| formula | theory | barrier height ΦBn [eV] |
|---|---|---|
| In(101) on top of rutile-type SnO2(100) | ML-r2SCAN+rVV10 with HSE06 band edges | -0.67 |
| Ir(111) on top of zircon-type HfSiO4(101) | ML-r2SCAN+rVV10 with HSE06 band edges | 4.51 |